Estimated by a model fitted to DFT

We ran surrogate HSE06 hybrid DFT on the Ga-F pair (Ga_C–Fᵢ) in 4H-silicon carbide and found that its E_bind (positive if bound) for neutral defects is 2.29 eV.
When Mo on Hf's site next to interstitial O in monoclinic HfO2 in P21/c is calculated with ML-estimated HSE06 hybrid DFT, the E_bind (positive if bound) for Mo_Hf⁰ + Oᵢ⁻² ⇌ (Mo_Hf–Oᵢ)⁻² is 0.04 eV.
We ran ML-HSE06 hybrid DFT on the S-Fe pair (S_O–Feᵢ) in monoclinic zirconium oxide in P2₁/c and found that its E_bind (positive if bound) for S_O⁺⁴ + Feᵢ⁺² ⇌ (S_O–Feᵢ)⁺⁶ is -0.77 eV.
We ran ML-HSE06 hybrid DFT on Be on Si's site next to Sn on Si's site in diamond cubic Si in Fd-3m and found that its E_bind (positive if bound) for Be_Si⁻² + Sn_Si⁰ + 2 h⁺ ⇌ (Be_Si–Sn_Si)⁰ is 0.57 eV.
When the Fe-Si pair (Fe_In–Si_In) in IGZO (InGaZnO₄) in P2/m (compositionally ordered alloy) is calculated with surrogate HSE06 hybrid DFT, the E_bind (positive if bound) for Fe_In⁻¹ + Si_In⁺¹ ⇌ (Fe_In–Si_In)⁰ is 0.46 eV.
We ran ML-estimated HSE06 hybrid DFT on the Nb-W pair (Nb_Al–W_Al) in wurtzite aluminum nitride in P6₃mc and found that its E_bind (positive if bound) for Fermi level at the valence band maximum is -2.55 eV.
When the I-Nb pair (I_N–Nb_Si) in β-silicon nitride is calculated with surrogate HSE06 hybrid DFT, the E_bind (positive if bound) for Fermi level at the conduction band minimum is 1.14 eV.
We ran ML-HSE06 hybrid DFT on Ge on In's site next to interstitial Fe in CuAu-I ordered InGaAs2 in P-4m2 (an ordered alloy) and found that its E_bind (positive if bound) for Ge_In⁺¹ + Feᵢ⁰ ⇌ (Ge_In–Feᵢ)⁺¹ is 0.02 eV.
We ran ML-HSE06 hybrid DFT on the Ni-Sn pair (Ni_Al–Sn_Al) in α-aluminium oxide in R3̄c and found that its E_bind (positive if bound) for neutral defects is 4.44 eV.
When the Cu-Ge pair (Cu_Ga–Ge_Ga) in cubic gallium(III) arsenide is calculated with ML-predicted HSE06 hybrid DFT, the E_bind (positive if bound) for Cu_Ga⁻² + Ge_Ga⁺¹ ⇌ (Cu_Ga–Ge_Ga)⁻¹ is 0.58 eV.
When the Te-W pair (Te_O–W_Si) in sinoite (disilicon dinitride oxide) is calculated with ML-estimated HSE06 hybrid DFT, the E_bind (positive if bound) for Te_O⁰ + W_Si⁻² ⇌ (Te_O–W_Si)⁻² is 1.53 eV.
We ran ML-HSE06 hybrid DFT on the Zr-H pair (Zr_Zn–Hᵢ) in cubic zinc(II) selenide and found that its E_bind (positive if bound) for Fermi level in the middle of the gap is 0.49 eV.
When the Ba-Sn pair (Ba_Si–Sn_Hf) in hafnon (hafnium orthosilicate) is calculated with ML-HSE06 hybrid DFT, the E_bind (positive if bound) for neutral defects is 0.79 eV.